Surrogate-model predictions for known or invented materials.

According to ML-DFT-HSE06, ZnAl2SiSb4 in I-42m has an estimated band-gap energy of 1.26 eV.

According to ML-r2SCAN with HSE06 band edges, interstitial O (O(i)) in rhombohedral RbClO3 in R3m, rhombohedral (remark: further charges may be stable) has a (+1/0) defect level above the top of the valence band of 1.24 eV.

At the ML-r2SCAN+rVV10 level, monoclinic ScSbC in C2/m, monoclinic shows a heat of formation of -0.60 eV/atom.

According to ML-r2SCAN+rVV10 with HSE06 band edges, ScPd3(100) [Pm-3m] deposited on Cu2HgGeS4(001) [I-42m] (remark: this method failed a lab check) has a Schottky barrier to the conduction band of 0.37 eV.